# Predictions of a model fitted to DFT for real and hypothetical materials

With ML-HSE06, we obtain for a gallium dopant on a beryllium site in beryllium sulphate (space group Pnma) (remark: further charges may be stable) an acceptor ionization energy (0/−) of 5.2 eV.
Calculations on TiN(001) on HfO2(001) (baddeleyite type) with ML-r2SCAN+rVV10 with HSE06 band edges yield an n-type SBH of 1.2 eV.
Calculations on a-HfSiO4 with a crystalline Ta3ZrN4 metal gate, with 7 O/nm² at the interface with ML-r²SCAN (remark: a learned potential made the glass; this method failed a lab check) yield a metal gate effective work function of 5.0 eV.
With ML-r2SCAN+rVV10, we obtain for Y5Bi2Sb2 (space group P-6m2) an incompressibility of 64 GPa.
Calculations on a (0001)-oriented dihafnium nitride surface (space group P-6m2) with ML-r²SCAN yield an E_vac − E_F of 4.7 eV.
With ML-r²SCAN, we obtain for Ga2RuO5 (space group Cmcm) an elastic shear modulus of 74 GPa.
With ML-r²SCAN, we obtain for Al2GaBSb2P2 (space group P41) an elastic shear modulus of 51 GPa.
Calculations on CeZn2F8 (space group C2/m) with ML-r2SCAN+U yield a hole effective mass m_p* of 3 mₑ.
With ML-r²SCAN, we obtain for a (1 1 1)-oriented Ho4Pb3Tl surface (space group P4/mmm) an E_vac − E_F of 3.7 eV.
Calculations on orthorhombic AlInN2(010) [wurtzite (10-10)] on top of tetragonal TlInSe2(100), fit 2 with ML-r2SCAN+rVV10 (remark: this method failed a lab check) yield a work of separation W_sep of 0.8 J m-2.
With ML-r²SCAN, we obtain for the neutral oxygen vacancy in Ba2O(O2) (space group P6222) (O-rich) a defect formation enthalpy ΔH_f of 1.0 eV.
Calculations on a (0 0 1)-oriented LaAuO3 surface (space group Pnma) with ML-r2SCAN+rVV10 yield an E_vac − E_VBM of 5.6 eV.